ML-HSE06 on a learned potential's paths gives Al vacancy (V$_{\mathrm{Al}}$) diffusion in Al$_{16}$Ni$_7$O$_{32}$Zn in Cm, #8 (ion charge: 2, path: the easiest) a migration barrier of 1.62 eV.
ML-r²SCAN on a learned potential's paths gives diffusion of interstitial Ga in BiGa$_{16}$La$_6$ in Im$\bar{3}$m, #229 (path: the easiest) a migration barrier of 0.32 eV.
ML-r²SCAN on a learned potential's paths predicts that Ca migration by the vacancy mechanism in CaFe2O4 in Pnma (charge: 2, path: the easiest) has a migration barrier of 1.01 eV.
ML-r²SCAN on a learned potential's paths predicts that diffusion of interstitial Sr in Hf$_7$O$_{16}$Sr$_2$ in R$\bar{3}$, #148 (ion charge: 2, path: the easiest) has a migration barrier of 1.63 eV.
ML-r²SCAN on a learned potential's paths gives C vacancy (V$_{\mathrm{C}}$) diffusion in CTi$_2$ in P4$_2$/mnm, #136 (path: the easiest) a migration barrier of 3.38 eV.
ML-HSE06 on a learned potential's paths gives Ag diffusing interstitially in La<sub>3</sub>AgGeS<sub>7</sub> in P6<sub>3</sub>, No. 173 (ion charge: 1, path: the easiest) a migration barrier of 0.25 eV.
ML-HSE06 on a learned potential's paths predicts that Ca vacancy (V$_{\mathrm{Ca}}$) diffusion in CaP$_2$Si in I$\bar{4}$2d, #122 (ion charge: 2, path: the easiest) has a migration barrier of 0.57 eV.
ML-r²SCAN on a learned potential's paths predicts that Co vacancy (V$_{\mathrm{Co}}$) diffusion in Co$_4$PrSi in P6/mmm, #191 (path: the easiest) has a migration barrier of 1.20 eV.
ML-r²SCAN on a learned potential's paths predicts that diffusion of interstitial Mg in AgIn$_{12}$La$_3$Mg$_4$Sc$_4$ in P4/mmm, #123 (path: the easiest) has a migration barrier of 0.42 eV.
ML-HSE06 on a learned potential's paths predicts that Be vacancy (V$_{\mathrm{Be}}$) diffusion in B$_{31}$BeN$_{31}$O in R3m, #160 (ion charge: 3, path: the easiest) has a migration barrier of 3.45 eV.
ML-r²SCAN on a learned potential's paths predicts that Pd vacancy (V$_{\mathrm{Pd}}$) diffusion in Pd$_5$ScSn in P4/mmm, #123 (path: the easiest) has a migration barrier of 0.97 eV.
ML-HSE06 on a learned potential's paths gives Be migration by the interstitial mechanism in Be4HfTi3O12 in I4mm (charge: 2, path: the easiest) a migration barrier of 0.97 eV.
ML-r²SCAN on a learned potential's paths predicts that Te vacancy (V$_{\mathrm{Te}}$) diffusion in In$_2$Te$_3$ in Ia$\bar{3}$, #206 (ion charge: -2, path: the easiest) has a migration barrier of 0.88 eV.
ML-r²SCAN+rVV10 on a learned potential's paths gives Se migration by the interstitial mechanism in WMoSe4 in P-6m2 (path: the easiest) a migration barrier of 0.34 eV.
ML-HSE06 on a learned potential's paths gives Ag migration by the vacancy mechanism in Ag3VS4 in Pmn21 (charge: 2, path: the easiest) a migration barrier of 0.26 eV.
ML-r²SCAN on a learned potential's paths gives S vacancy (V$_{\mathrm{S}}$) diffusion in C$_7$H$_5$KOS in C2/c, #15 (ion charge: 2, path: the easiest) a migration barrier of 1.03 eV.
ML-r²SCAN on a learned potential's paths predicts that S vacancy (V$_{\mathrm{S}}$) diffusion in CdS$_4$Sc$_5$ in I4/m, #87 (path: the easiest) has a migration barrier of 2.64 eV.
ML-r²SCAN on a learned potential's paths predicts that Ba vacancy (V$_{\mathrm{Ba}}$) diffusion in Ba$_2$F$_2$Mn$_2$OS$_2$ in I4/mmm, #139 (ion charge: 2, path: the easiest) has a migration barrier of 1.73 eV.
ML-r²SCAN on a learned potential's paths predicts that P migration by the interstitial mechanism in CoP3 in Im-3 (charge: 3, path: the easiest) has a migration barrier of 1.07 eV.
ML-HSE06 on a learned potential's paths predicts that diffusion of interstitial Li in CuLi$_2$N$_4$O$_{12}$ in P2$_1$/c, #14 (ion charge: 1, path: the easiest) has a migration barrier of 0.47 eV.
ML-r²SCAN on a learned potential's paths gives Al migration by the vacancy mechanism in Ti2AlC in P63/mmc (path: the easiest) a migration barrier of 0.87 eV.
ML-r²SCAN on a learned potential's paths predicts that Al vacancy (V$_{\mathrm{Al}}$) diffusion in Ag$_3$Al$_4$AuSr$_2$ in P$\bar{4}$m2, #115 (path: the easiest) has a migration barrier of 1.15 eV.
ML-r²SCAN on a learned potential's paths gives Co migration by the interstitial mechanism in ZnCdGa7Co7As4 in P4/mmm (path: the easiest) a migration barrier of 1.03 eV.
ML-r²SCAN on a learned potential's paths predicts that C vacancy (V$_{\mathrm{C}}$) diffusion in CFeHf$_2$ in P6$_3$/mmc, #194 (path: the easiest) has a migration barrier of 2.95 eV.
ML-r²SCAN on a learned potential's paths gives S vacancy (V$_{\mathrm{S}}$) diffusion in In$_3$S$_4$ in Fd$\bar{3}$m, #227 (path: the easiest) a migration barrier of 0.87 eV.
ML-r²SCAN+rVV10 on a learned potential's paths gives F migration by the interstitial mechanism in CsPbSe2F in P21/m (charge: -1, path: the easiest) a migration barrier of 0.35 eV.
ML-r²SCAN on a learned potential's paths gives O vacancy (V$_{\mathrm{O}}$) diffusion in BGeO$_5$Y in C2/c, #15 (ion charge: -2, path: the easiest) a migration barrier of 0.78 eV.
ML-r²SCAN on a learned potential's paths predicts that Pa migration by the interstitial mechanism in Bi3Th4PaO15 in R3m (charge: 2, path: the easiest) has a migration barrier of 1.93 eV.
ML-r²SCAN+rVV10 on a learned potential's paths predicts that Bi vacancy (V$_{\mathrm{Bi}}$) diffusion in Bi$_2$Te$_3$ in R$\bar{3}$m, #166 (ion charge: 3, path: the easiest) has a migration barrier of 1.41 eV.
ML-r²SCAN+rVV10 on a learned potential's paths gives Ga migration by the vacancy mechanism in Y2Sc2CrGa3Te12 in C2/c (charge: 3, path: the easiest) a migration barrier of 1.14 eV.
ML-r²SCAN on a learned potential's paths gives diffusion of interstitial La in AgIrLa$_2$ in P2$_1$/m, #11 (path: the easiest) a migration barrier of 0.48 eV.
ML-r²SCAN on a learned potential's paths gives diffusion of interstitial vanadium in AcO$_4$V in I4$_1$/a, #88 (ion charge: 2, path: the easiest) a migration barrier of 1.04 eV.